WIr in contact with a-HfO2 / ML-r2SCAN meta-GGA (remark: a learned potential made the glass; this method failed a lab check) / effective work function 4.2 eV